Within ML-r2SCAN, one oxygen and one sulfur atom with their lattice sites swapped in Lu$_2$O$_2$S [#164] (charge: 0) is found to have an E$_f$ (close antisite pair) of 3.95 eV.

Within ML-HSE06, Ra3Ta6Si4O26 [P-62m] is found to have an ε$_{inf}$ of 3.66.

Within ML-HSE06, Al substituting for Si in Sr$_2$Si [#62] (remark: further charges may be stable) is found to have a trap level E$_t$ − E$_v$ (0/−) of 0.55 eV.

PbTaS2 [P-6m2] was studied in ML-r2SCAN, where its room-temperature resistivity equals 33.8 μΩ-cm.

Within ML-r²SCAN+rVV10 with HSE06 band edges, cubic Fe(110)/zinc-blende ZnTe(110) (remark: this method failed a lab check) is found to have an electron barrier height of 0.71 eV.

BaLa$_2$Sc$_2$O$_7$ [#136] (at a temperature of 300 K) was studied in ML-r2SCAN, where its isotope-pure lattice thermal conductivity (LTC) equals 3.3 W/m-K.

Lu$_8$Zn$_7$NiSb$_8$O$_8$ [#10] was studied in ML-r2SCAN (remark: without LO-TO splitting), where its highest phonon wavenumber at q = 0 (without LO–TO splitting) equals 505 1/cm.

Within ML-r²SCAN with HSE06's shift, a-Al$_{23.5}$Ti$_{13.8}$O$_{62.8}$ (remark: a learned potential made the glass; this method failed a lab check) is found to have a predicted E$_{Tauc}$ of 4.27 eV.